Machine-learning estimates, not calculations

Within ML-r2SCAN+rVV10, the tetragonal Mn2Au(001)/cubic LiTl(111) interface is found to have a work of separation per unit area of 1.99 J/m2.
the hexagonal NbSe2(0001)/hexagonal AlB2(0001) interface was studied in ML-r2SCAN+rVV10, where its work of separation per unit area equals 1.01 J/m2.
Pm-3m SmRh(100) on P63/mmc BaAgSb(10-10) was studied in ML-r2SCAN+rVV10 (remark: this method failed a lab check: work of separation), where its work of separation per unit area equals 1.69 J/m2.
the orthorhombic Pd2B(010)/cubic Fe(100) interface was studied in ML-r2SCAN+rVV10, where its work of separation per unit area equals 3.78 J/m2.
the cubic CoAl(100)/tetragonal ZnF2(101) interface was studied in ML-r2SCAN+rVV10 (remark: this method failed a lab check: work of separation), where its work of separation per unit area equals 2.16 J/m2.
Within ML-r2SCAN+rVV10, P6/mmm FeSn(10-10) on P63mc ZnO(10-10) (remark: this method failed a lab check: work of separation) is found to have a work of separation per unit area of 1.37 J/m2.
Fd-3m LaRh2(100) on Fd-3m LaNi2(100) was studied in ML-r2SCAN+rVV10, where its work of separation per unit area equals 3.69 J/m2.
the hexagonal Cr2AlC(0001)/hexagonal Ti3AlC2(0001) interface was studied in ML-r2SCAN+rVV10, where its work of separation per unit area equals 5.24 J/m2.